Output of a DFT surrogate for known or invented materials (not first-principles results).

tetragonal Sc₂Pt₂Au (P4/mbm, tetragonal) was studied in ML-r²SCAN, where its C_abs/V of a small sphere in water (400–700 nm) equals 18.9 μm²/μm³.
Within ML-r²SCAN, orthorhombic Hf₄AlGd₂ (Cmcm, orthorhombic) is found to have a C_abs/V of a small sphere in water (400–700 nm) of 15.3 μm²/μm³.
monoclinic Ni₂RhSn (C2/m, monoclinic) was studied in ML-r²SCAN, where its C_abs/V of a small sphere in water (400–700 nm) equals 17.5 μm²/μm³.
tetragonal Sc₅RhSb₄ (P4/mmm, tetragonal) was studied in ML-r²SCAN, where its C_abs/V of a small sphere in water (400–700 nm) equals 14.1 μm²/μm³.
Within ML-r²SCAN, orthorhombic Ti₃MgPt₂ (Pma2, orthorhombic) is found to have a C_abs/V of a small sphere in water (400–700 nm) of 15.1 μm²/μm³.
rhombohedral ZrRuC₂ (R-3m, rhombohedral) was studied in ML-r²SCAN, where its C_abs/V of a small sphere in water (400–700 nm) equals 12.8 μm²/μm³.
monoclinic Sc₈AgZn₂ (C2/m, monoclinic) was studied in ML-r²SCAN, where its C_abs/V of a small sphere in water (400–700 nm) equals 20.5 μm²/μm³.
rhombohedral LaBZnAl (R3m, rhombohedral) was studied in ML-r²SCAN, where its C_abs/V of a small sphere in water (400–700 nm) equals 15.0 μm²/μm³.
rhombohedral BaAu₂Pt₉ (R-3m, rhombohedral) was studied in ML-r²SCAN, where its C_abs/V of a small sphere in water (400–700 nm) equals 15.4 μm²/μm³.
Within ML-r²SCAN, monoclinic Ir₂In (C2/m, monoclinic) is found to have a C_abs/V of a small sphere in water (400–700 nm) of 11.8 μm²/μm³.
Within ML-r²SCAN+rVV10, Dy5CoSb2 (P1) is found to have a C_abs/V of a small sphere in water (400–700 nm) of 16.2 μm²/μm³.
Within ML-r²SCAN, orthorhombic LaCa (Pmmn, orthorhombic) is found to have a C_abs/V of a small sphere in water (400–700 nm) of 28.4 μm²/μm³.
Within ML-r²SCAN, tetragonal YMg₂Sn₃ (I-4, tetragonal) is found to have a C_abs/V of a small sphere in water (400–700 nm) of 12.0 μm²/μm³.
Within ML-r²SCAN, KMo3Se3 (P63/m) is found to have a C_abs/V of a small sphere in water (400–700 nm) of 5.45 μm²/μm³.
Within ML-r²SCAN, triclinic Y₁₀Te₂PS₇ (P-1, triclinic) is found to have a C_abs/V of a small sphere in water (400–700 nm) of 36.5 μm²/μm³.
rhombohedral Y₂₄Mg₆TaRh₃W (R-3m, rhombohedral) was studied in ML-r²SCAN, where its C_abs/V of a small sphere in water (400–700 nm) equals 20.1 μm²/μm³.
orthorhombic Zn₅V₆Cu (Immm, orthorhombic) was studied in ML-r²SCAN, where its C_abs/V of a small sphere in water (400–700 nm) equals 10.7 μm²/μm³.
HfPtCuIr (Immm) was studied in ML-r²SCAN, where its C_abs/V of a small sphere in water (400–700 nm) equals 9.9 μm²/μm³.
Within ML-r²SCAN, CaGa4 (Immm) is found to have a C_abs/V of a small sphere in water (400–700 nm) of 8.92 μm²/μm³.
Within ML-r²SCAN, rhombohedral Li₂LaCu₉ (R-3m, rhombohedral) is found to have a C_abs/V of a small sphere in water (400–700 nm) of 22.8 μm²/μm³.
triclinic Ba₂Zn₅Al (P-1, triclinic) was studied in ML-r²SCAN, where its C_abs/V of a small sphere in water (400–700 nm) equals 19.3 μm²/μm³.
orthorhombic Ca₈In₂Si (Cmcm, orthorhombic) was studied in ML-r²SCAN, where its C_abs/V of a small sphere in water (400–700 nm) equals 26.5 μm²/μm³.
Within ML-r²SCAN, tetragonal Pt₂ZnIn (I4/mmm, tetragonal) is found to have a C_abs/V of a small sphere in water (400–700 nm) of 20.6 μm²/μm³.
monoclinic CaZnAl₃ (C2/m, monoclinic) was studied in ML-r²SCAN, where its C_abs/V of a small sphere in water (400–700 nm) equals 9.2 μm²/μm³.
Within ML-r²SCAN, trigonal Zr₃NbPb₂Mn₂ (P3m1, trigonal) is found to have a C_abs/V of a small sphere in water (400–700 nm) of 12.8 μm²/μm³.
Within ML-r²SCAN, orthorhombic KCaSi₂ (Pnma, orthorhombic) is found to have a C_abs/V of a small sphere in water (400–700 nm) of 11.8 μm²/μm³.
Lu2Ga11Cu7Pt6 (P-31m) was studied in ML-r²SCAN, where its C_abs/V of a small sphere in water (400–700 nm) equals 18.8 μm²/μm³.
Y2IrSn6 (Cmmm) was studied in ML-r²SCAN, where its C_abs/V of a small sphere in water (400–700 nm) equals 14.3 μm²/μm³.
tetragonal Ti₈Fe₃Ru (P4/mmm, tetragonal) was studied in ML-r²SCAN, where its C_abs/V of a small sphere in water (400–700 nm) equals 8.99 μm²/μm³.
monoclinic AuSc₄OSe₂ (P2/m, monoclinic) was studied in ML-r²SCAN, where its C_abs/V of a small sphere in water (400–700 nm) equals 24.3 μm²/μm³.
Within ML-r²SCAN, cubic HfTiAlPd (F-43m, cubic) is found to have a C_abs/V of a small sphere in water (400–700 nm) of 15.0 μm²/μm³.
Within ML-r²SCAN, Mg3Ti2SbN6 (C2/m) is found to have a C_abs/V of a small sphere in water (400–700 nm) of 5.26 μm²/μm³.